# Values estimated by a neural network for known or invented materials (not calculations)

ML-r2SCAN+rVV10 run on a-Sb0.43Se0.36Nb0.21 (remark: a learned potential made the glass) finished: formation energy = -0.30 eV/atom
ML-r2SCAN+rVV10 run on a-Si0.74B0.14Ge0.12O1.93 (remark: a learned potential made the glass) finished: formation energy = -2.76 eV/atom
ML-r2SCAN+rVV10 run on a-Ta0.42Al0.42Si0.16O2 (remark: a learned potential made the glass) finished: formation energy = -3.06 eV/atom
ML-r2SCAN+rVV10 run on a-Si0.53H0.24C0.16O0.07 (ρ = 2.481 g/cm³) (remark: a learned potential made the glass) finished: formation energy = -0.13 eV/atom
ML-r2SCAN+rVV10 run on amorphous Cu75W19Ge6 oxide (remark: a learned potential made the glass) finished: formation energy = -1.54 eV/atom
ML-r2SCAN+rVV10 run on amorphous Ta59In30Te11 oxide (remark: a learned potential made the glass) finished: formation energy = -2.57 eV/atom
ML-r2SCAN+rVV10 run on a-Ti0.37Zr0.33Nb0.3O2.15 (remark: a learned potential made the glass) finished: formation energy = -3.27 eV/atom
ML-r2SCAN meta-GGA run on amorphous Zr58B33Ti9 (remark: a learned potential made the glass) finished: formation energy = -0.24 eV/atom